Estimates for ideal, clean interfaces

Within estimated r2SCAN+rVV10, Nb$_{3}$Te (100) on VTc (111) is found to have a work of separation of 4.84 J m-2.

Pnma Co2Si(100) on Fm-3m Al(110) was studied in estimated r2SCAN+rVV10, where its work of separation equals 4.63 J m-2.

NdCd (111) on Nb$_{2}$Se (100) was studied in estimated r2SCAN+rVV10, where its work of separation equals 1.91 J m-2.

CoSn (10$\bar{1}$0) on Ti$_{2}$InN (0001) was studied in estimated r2SCAN+rVV10, where its work of separation equals 4.38 J m-2.

Within estimated r2SCAN+rVV10, Rb$_{3}$AuO (110) on ZnSnP$_{2}$ (110) is found to have a work of separation of 0.87 J m-2.

CrO$_{2}$ (110) on Po (100) was studied in estimated r2SCAN+rVV10, where its work of separation equals 1.29 J m-2.

Within estimated r2SCAN+rVV10, P42/mnm CrO2(101) on Fm-3m VH2(111) is found to have a work of separation of 2.4 J m-2.

Within estimated r2SCAN+rVV10, CoPt (100) on KH (110) (remark: this method failed a lab check: work of separation) is found to have a work of separation of 1.62 J m-2.

Within estimated r2SCAN+rVV10, Cs$_{2}$SnCl$_{6}$ (100) on PbSe (111) is found to have a work of separation of 0.29 J m-2.

Within estimated r2SCAN+rVV10, CdCl$_{2}$ (0001) on NaI (100) is found to have a work of separation of 0.16 J m-2.

Within estimated r2SCAN+rVV10, Ta$_{2}$C (10$\bar{1}$0) on Ag$_{3}$Sn (100) is found to have a work of separation of 3.41 J m-2.

monoclinic MoO$_{2}$ (010) on InBi (102) was studied in estimated r2SCAN+rVV10, where its work of separation equals 0.59 J m-2.

Within estimated r2SCAN+rVV10, P42/mnm CoGa3(001) on Fm-3m VN(100) is found to have a work of separation of 1.79 J m-2.

Within estimated r2SCAN+rVV10, Y$_{2}$GeO$_{5}$ (20$\bar{1}$) on Te$_{3}$SeO$_{8}$ (001) is found to have a work of separation of 0.72 J m-2.

TiGe$_{2}$ (010) on InP (111)B was studied in estimated r2SCAN+rVV10 (remark: this method failed a lab check: work of separation), where its work of separation equals 1.39 J m-2.

P63/mmc Re(10-11) on I-42d CuInS2(110) was studied in estimated r2SCAN+rVV10 (remark: this method failed a lab check: work of separation), where its work of separation equals 2.99 J m-2.